# Neural-network predictions for known or invented materials

We ran ML-r²SCAN+rVV10 on dicesium selenide (111) (space group Fm3̄m) and found that its ionization potential is 2.74 eV.
We ran ML-r²SCAN on Hf8Rh3Ag (space group P4/mmm) and found that its formation energy is -0.50 eV per atom.
When RbBaBr₃ (space group Pm3̄m) is calculated with ML-r²SCAN+rVV10, the formation energy is -2.18 eV per atom.
When ScReW (013) (space group Imma) is calculated with ML-r²SCAN, the work function is 3.90 eV.
When Ge₂Si₂O₇ (space group P2₁) is calculated with ML-r²SCAN, the shear modulus is 25.4 GPa.
We ran ML-HSE06 on a learned potential's paths on Au migration by the vacancy mechanism in AuGaO3 (space group P63/mmc) (charge: 3, path: the easiest) and found that its migration barrier is 2.19 eV.
When a-Bi₀.₄₄W₀.₄₃Te₀.₁₃O₂.₂₁ is calculated with ML-r²SCAN+rVV10 (remark: a learned potential made the glass), the density is 7.04 g/cm³.
We ran ML-DD-RSH-CAM with spin-orbit coupling on La₂VReSb₂O₁₂ (space group Pna2₁) and found that its predicted band gap is 4.40 eV.
When the N_Te defect in AgBeGaTe₃ (space group Cc) is calculated with ML-HSE (remark: further charges may be stable), the transition level above valence band (0/-1) is 0.00 eV.
When the In₂AsP(001)–Hf₃Si₂ interface is calculated with ML-r²SCAN, the interface energy is 0.16 J/m².
When a stack of two CoCl₃ monolayers is calculated with ML-r²SCAN+rVV10 (remark: this method failed a lab check), the work of separation is 0.208 J/m².
When NaCo₂O₄ (space group I4₁/amd) is calculated with ML-r²SCAN+U, the hole mass is 3.8 m_e.
We ran ML-r²SCAN on ScAlBiAuO₆ (space group P1) (temperature: 300 K) and found that its isotopically pure lattice thermal conductivity is 3.6 W/(m K).
We ran ML-r²SCAN+U on CuNiF₅ (space group P1̄) and found that its mean electron effective mass is 2.56 electron masses.
When BaSnO₃(100) grown on Mg₂PN₃(100), lattice match 2 is calculated with ML-r²SCAN+rVV10 (remark: this method failed a lab check), the work of separation is 2.39 J/m².
We ran ML-r²SCAN on a-Al₀.₄₈La₀.₂₄Hf₀.₂₃Bi₀.₀₅O₁.₆₁₅ (remark: a learned potential made the glass) and found that its static dielectric constant is 16.1.